Estimated by a model fitted to DFT

indium monophosphide, O diffusing interstitially, q=-2 | surrogate DFT (r2SCAN) | migration barrier 1.78 eV